# Predictions of a model fitted to DFT for materials that may not exist (not calculations)

Zn4Sc2Na (P2/m)
functional: ML-DFT (PBEsol)
ρ(300 K): 43.2 μΩ-cm

Ti3Gd2C6 (Immm)
functional: ML-DFT (PBEsol)
ρ(300 K): 53 μΩ-cm

PtTi2Ge4 (Cmcm)
functional: ML-r2SCAN meta-GGA
ρ(300 K): 55 μΩ-cm

Hf5ZrGa5Si4Ge3 (C2/m)
functional: ML-r2SCAN meta-GGA
ρ(300 K): 19.2 μΩ-cm

NaSr3RhO6 (R-3c)
functional: ML-r2SCAN meta-GGA
ρ(300 K): 98 μΩ-cm

AlZnPd (Cmcm)
functional: ML-r2SCAN meta-GGA
ρ(300 K): 9.4 μΩ-cm

GaNi3Mg2 (R-3m)
functional: ML-r2SCAN meta-GGA
ρ(300 K): 11.0 μΩ-cm

BiGd2Sb (R-3m)
functional: ML-r2SCAN meta-GGA
ρ(300 K): 31.6 μΩ-cm